Calculated results with some random noise added

Compound	Symmetry	Case	Method	Remark	Result
4H-SiC	-	substitutional germanium on the silicon site paired with an interstitial hydrogen atom	approximate HSE06	-	transition level above valence band (+1/-1) 1.72 eV
beta-Si3N4	-	substitutional carbon on the silicon site paired with substitutional germanium on the silicon site	approximate HSE06	-	transition level above valence band (0/-1) 4.71 eV
θ-Al2O3	-	substitutional hafnium on the aluminum site paired with an oxygen vacancy defect	approximate HSE06	at or just beyond a band edge in HSE06	transition level above valence band (-1/-3) 7.14 eV
wurtzite GaN	P63mc	C on Ga's site next to In on Ga's site	approximate HSE06	-	transition level above valence band (+2/+1) 0.14 eV